compound & space group & theory & estimated E$_{gap}$ [eV] \\
\hline
Y6MgAl2RhAu2 & P2/m & ML-DFT-r2SCAN & 0.00 \\